Values estimated by a neural network for known or invented materials:

When Na3TeF7 in Cm, #8 is calculated with ML-r2SCAN+U, the CBM effective mass is 2.25 m0.